Properties predicted by machine learning:

## PrRuSc2 [#118]
ML-r2SCAN results
formation energy from the elements: -0.29 eV per atom

## a-Si$_{0.79}$Al$_{0.21}$O$_{0.5}$N$_{0.93}$
ML-r2SCAN+rVV10 results
remark: a learned potential made the glass
formation energy per atom: -1.71 eV per atom

## cubic CoAl(110)/orthorhombic LaYO$_3$(001)
ML-r2SCAN+rVV10 with HSE06 band edges results
remark: this method failed a lab check
E$_c$ − E$_F$ at the interface: 2.94 eV

## triclinic B$_3$BrO$_6$ [P1]
ML-r2SCAN results
shear modulus μ: 14.7 GPa

## Al36AsN35 [Pm]
ML-HSE06 results
predicted E$_{gap}$: 4.19 eV

## tetragonal SnGa$_2$Te$_4$ [I4]
ML-r2SCAN+rVV10 results
m$_e$*: 0.33 m₀

## tetragonal Ta$_2$HfSi$_2$ (201) [P4/mbm]
ML-r2SCAN results
E$_{surf}$: 2.38 J m-2

## orthorhombic ZrRaSe$_3$ (301) [Pnma]
ML-r2SCAN+rVV10 results
E$_{surf}$: 0.61 J m-2

## monoclinic Mg$_7$Bi$_8$TmSbTe$_{19}$ (001) [Cm]
ML-r2SCAN+rVV10 results
E$_{surf}$: 0.30 J m-2

## MgMnSrO4 [P4122]
ML-r2SCAN+U results
hole effective mass: 4.1 m₀

## a-PbO-ZrO$_2$-B$_2$O$_3$ (molar ratio 81.9:14.5:3.6)
ML-r2SCAN+rVV10 results
remark: a learned potential made the glass
elastic modulus (E): 34.6 GPa

## Tl(0001) on β-silicon nitride-structured Si$_3$N$_4$(10−10)
ML-r2SCAN+rVV10 with HSE06 band edges results
E$_c$ − E$_F$ at the interface: 3.64 eV

## tetragonal Sn$_5$Cu$_2$Ti$_4$Sb$_6$ [I4/mmm]
ML-r2SCAN results
bulk modulus B$_0$: 87 GPa

## NaNbO3/CaZr0.75Ti0.25O3 on PbZr0.75Sn0.25O3(001)
an ML model of a dielectric-dependent hybrid with spin–orbit coupling results
remark: this method failed a lab check
valence band offset E$_v$(NaNbO$_3$) − E$_v$(CaZr$_{0.75}$Ti$_{0.25}$O$_3$): 0.58 eV

## V(110) on corundum-structured Ga$_2$O$_3$(0001)
ML-r2SCAN+rVV10 with HSE06 band edges results
E$_c$ − E$_F$ at the interface: 0.53 eV

## CuScS2 [P3m1], interstitial Na, in the growth that favours it most
ML-r2SCAN with HSE06 band edges results
remark: further charges may be stable
formation energy (E$_F$ = E$_g$/2): 1.63 eV

## Ba3Al8Zn8Au3 [P-6]
ML-r2SCAN results
bare plasma frequency ω$_{pl}$: 3.65 eV

## C15 PrPt$_2$(100)/cubic KHgF$_3$(100)
ML-r2SCAN+rVV10 with HSE06 band edges results
remark: this method failed a lab check; 4f levels left out
E$_c$ − E$_F$ at the interface: -0.21 eV

## orthorhombic Sr$_2$Si(100)/cubic TiNiSn(110)
ML-r2SCAN+rVV10 results
remark: this method failed a lab check
ideal work of separation: 1.67 J m-2

## cubic Ba$_4$Sb$_6$O$_{19}$ [I23]
ML-r2SCAN results
hole effective mass: 5.0 m₀

## hexagonal Zr (zirconium) [P6$_3$/mmc], dilute Po impurity
ML-r2SCAN results
E$_{sol}$ relative to the pure solute element: -0.52 eV

## CaAu2O4 [I41/a]
ML-HSE06 results
high-frequency relative permittivity: 5.44

## amorphous Hf46Ni34Y20 oxide
ML-r2SCAN results
remark: a learned potential made the glass
dielectric constant κ (static): 18.3

## triclinic AuSb$_2$Xe$_2$F$_{12}$ [P-1]
ML-r2SCAN+rVV10 results
formation energy from the elements: -1.90 eV per atom

## bcc nickel, dilute S impurity
ML-r2SCAN results
E$_{sol}$ relative to the pure solute element: 0.43 eV

## Sr5Nb4O15 [P-3m1], O migration by the vacancy mechanism, charge: -2, path: the easiest
ML-r2SCAN on a learned potential's paths results
diffusion energy barrier: 0.86 eV

## cubic TiW(110) [bcc (110)]/rhombohedral TlErS$_2$(0001)
ML-r2SCAN+rVV10 results
remark: this method failed a lab check
ideal work of separation: 0.87 J m-2

## tetragonal In$_3$Na$_3$Te$_2$Se$_4$ [I-42d]
ML-r2SCAN results
r2SCAN electronic dielectric constant: 5.32

## CaMnIrB2 [I-4m2]
ML-r2SCAN results
shear modulus μ: 63 GPa

## cubic CdSe(110)/cubic SrO$_2$(111), lattice match 2
ML-r2SCAN+rVV10 with HSE06 band edges results
valence band offset E$_v$(CdSe) − E$_v$(SrO$_2$): 0.32 eV

## a-GeO$_2$–Ta$_2$O$_5$ (72.6 mol% GeO$_2$, 27.4 mol% Ta$_2$O$_5$)
ML-r2SCAN with HSE06's shift results
remark: a learned potential made the glass; this method failed a lab check
predicted Tauc gap: 5.00 eV

## triclinic Co$_2$BeAc$_6$S$_6$O$_{12}$ [P-1]
ML-r2SCAN results
hole effective mass: 3.6 m₀